Rough figures, taken from calculations and perturbed at random

- 3C-SiC, P–vacancy complex (PSi–VSi): approximate DFT-HSE06 (remark: P_Si–v_Si can rearrange into a lower defect; v_Si can rearrange into a lower defect) binding energy (positive if they attract) (P_Si(+1) + v_Si(-1) → P_Si–v_Si(0)) 0.63 eV
- sapphire (Al2O3), C–H complex (C_{O}–H_{i}): approximate DFT-HSE06 binding energy (positive if they attract) (C_O(-2) + H_i(+1) → C_O–H_i(-1)) 4.33 eV